Surrogate-model predictions

We ran ML-HSE06 on an extra Li atom between lattice sites as a nearest neighbour of F substituting for O in α-quartz SiO2 (remark: shallow levels aren't counted) and found that its ε(0/-2) referenced to the valence band edge is 7.66 eV.

We ran ML-estimated HSE06 on one P atom in place of a host C atom directly beside the Ag-on-C substitution in 4H-SiC (remark: shallow levels aren't counted) and found that its location of ε(+1/0) above the valence band edge is 1.09 eV.

We ran estimated HSE06 on Ga on the As site next to Sr in place of one Ga atom in zinc-blende GaAs and found that its energy released by the reaction Ga_As(0) + Sr_Ga(-1) → Ga_As–Sr_Ga(-1) is 0.55 eV.

We ran ML-HSE06 on Si substituting for In with one Fe atom in place of a host In atom as its nearest neighbour in InGaZnO4 (P2/m) (an ordered alloy) and found that its binding energy (positive if they attract) (Fermi level at the valence band's top) is -0.11 eV.

We ran surrogate HSE06 on F on O's site next to Si on O's site in monoclinic HfO2 and found that its Fermi-level-dependent binding energy at the conduction band's bottom is 0.73 eV.

We ran ML-HSE06 on the first-neighbour pair formed by substitutional Y on the B site and Cl at an interstitial site in cubic BN (remark: shallow levels aren't counted) and found that its 0/-1 level below the conduction band minimum is 1.71 eV.

We ran surrogate HSE06 on Al substituting for Ga next to substitutional N on the O sublattice in β-Ga2O3 (C2/m) and found that its neutral binding energy is -0.21 eV.

When a nearest-neighbor pair of substitutional tellurium on the oxygen sublattice and tellurium in place of one oxygen atom in Si2N2O (Cmc21) is calculated with ML-predicted HSE06 (remark: shallow levels aren't counted), the energy of the +3/+2 transition above the valence band top is 0.01 eV.

We ran ML-estimated HSE06 on substitutional Si on the Ga sublattice next to a missing Ga atom in wurtzite GaN and found that its binding energy at E_F = the valence band's top is -0.3 eV.

When Ta migration by the interstitial mechanism in TiO2 (P42/mnm) (rutile, charge +5) is calculated with surrogate r2SCAN, the diffusion barrier is 1.38 eV.

We ran estimated HSE06 on the Fe_In-Si_In complex in bixbyite In2O3 and found that its stabilization energy of the pair in Fe_In(-1) + Si_In(+1) → Fe_In–Si_In(0) is 0.49 eV.

We ran ML-HSE06 on a complex of N at a site normally held by O and the Se-on-O substitution at nearest-neighbour separation in zincite (ZnO) and found that its binding energy for E_F pinned at the valence band's top is 0.26 eV.